At the ML-r²SCAN+rVV10 level, rock-salt HoS(100) on tetragonal MnAl(001), fit 2 (remark: this method failed a lab check) shows a work of separation per unit area of 1.71 J m-2.

At the ML-r²SCAN+rVV10 level, cubic KMgF3(100) on cubic CaO(100), fit 2 (remark: this method failed a lab check) shows a work of separation per unit area of 0.79 J m-2.

At the ML-r²SCAN+rVV10 level, cubic PrB6(111) on hexagonal PtSn(10-10) (remark: this method failed a lab check) shows a work of separation per unit area of 1.27 J m-2.

According to ML-r²SCAN+rVV10, Im-3m Li(111) on Pm-3m RbMnF3(100) (remark: this method failed a lab check) has a work of separation per unit area of 1.35 J m-2.

According to ML-r²SCAN+rVV10, orthorhombic ScAlN2(010) [wurtzite (10-10)] on tetragonal CuGaSe2(101) (remark: this method failed a lab check) has a work of separation per unit area of 1.31 J m-2.

According to ML-r²SCAN+rVV10, tetragonal CuAu(101) on η′-Cu6Sn5(100) (remark: this method failed a lab check) has a work of separation per unit area of 2.18 J m-2.

According to ML-r²SCAN+rVV10, Fddd Ag2SeO4(001) on P4/nmm BaHCl(001) (remark: this method failed a lab check) has a work of separation per unit area of 0.63 J m-2.

At the ML-r²SCAN+rVV10 level, pyrite-type PdAs2(100) on rock-salt MgO(100) (remark: this method failed a lab check) shows a work of separation per unit area of 0.44 J m-2.